Estimates, from a fitted model

Columns: ML-estimated elastic constant C12 [GPa]; ML-estimated Debye temperature Θ_D [K]
intermetallic Nb0.2Mo0.8 156, 423
CdTe0.99O0.01 38.3, 156
intermetallic Y3Sc2 33.8, 263
cubic potassium manganese hydride KMnH3 (Pm-3m) 19.3, 400
BBe 63, 1281
cubic cesium praseodymium fluoride Cs3PrF6 (Fm-3m) 17.3, 176
intermetallic HfAu1.14Al0.86 113, 259
potassium rubidium bromide KRbBr2 6.0, 149
intermetallic Cu3Pd25Pb 156, 272
F2 3.57, 157
intermetallic Sc0.99Dy0.01Ni 83, 390
tetragonal GaAsS4 (I-4) 1.84, 242
MgAl3 44.6, 435
Ga3AsP4 41.0, 368
cesium mercury bromide CsHgBr2 10.3, 91.0
praseodymium titanium boride Pr0.06Ti0.94B1.97 58, 1109